Surrogate-model predictions

P63/mmc NiAs(10-10) on Fm-3m Co2FeAl(111) by surrogate r2SCAN+rVV10 -> work of interfacial separation 3.34 J/m^2
TiO2(110) (P4_2/mnm) on a rhombohedral RbLaO2(0001) substrate by surrogate r2SCAN+rVV10 -> work of interfacial separation 0.45 J/m^2
tetragonal Ta2B(101) on a fcc Cu(110) substrate by surrogate r2SCAN+rVV10 -> work of interfacial separation 4.04 J/m^2
cubic PrN(100) on an orthorhombic GeAsSe(001) substrate by surrogate r2SCAN+rVV10 -> work of interfacial separation 0.5 J/m^2
Pm-3m TbZn(100) on I-42d SiO2(110) by surrogate r2SCAN+rVV10 (remark: this method failed a lab check: work of separation) -> work of interfacial separation 3.26 J/m^2
Im-3m Ta(110) on Pm-3m ScPt(110) by surrogate r2SCAN+rVV10 -> work of interfacial separation 3.96 J/m^2
cubic CoSi(100) on a tetragonal Nb4N5(001) substrate by surrogate r2SCAN+rVV10 -> work of interfacial separation 2.8 J/m^2
tetragonal AgLaOS(001) on a rhombohedral InGaZnO4(11-20) substrate by surrogate r2SCAN+rVV10 -> work of interfacial separation 1.1 J/m^2
Ag(111) on N-ended TaN(11−21) (ε-TaN structure) by surrogate r2SCAN+rVV10 (remark: this method has passed no lab check, and failed one on pairs that react) -> work of separation (WoS) 1.64 J/m^2
α-W(110) on a fcc Co(111) substrate by surrogate r2SCAN+rVV10 -> work of interfacial separation 5.38 J/m^2
cubic NbC(100) on a fluorite-type PtIn2(111) substrate by surrogate r2SCAN+rVV10 -> work of interfacial separation 1.39 J/m^2
orthorhombic Mo2C(101) on a tetragonal CdSnAs2(101) substrate by surrogate r2SCAN+rVV10 (remark: this method failed a lab check: work of separation) -> work of interfacial separation 2.64 J/m^2